Surrogate-model predictions for known or invented materials.

Task: estimate the ML-r²SCAN+rVV10 and r²SCAN result for AgGa3P2Se2 [P-4m2].
Answer: single-crystal elastic constant C33 100 GPa

Task: estimate the ML-r²SCAN+rVV10 result for LiYTm2SeO4 [C222_1] (remark: 4f levels left out).
Answer: predicted smallest direct gap including spin–orbit coupling (SOC) 3.07 eV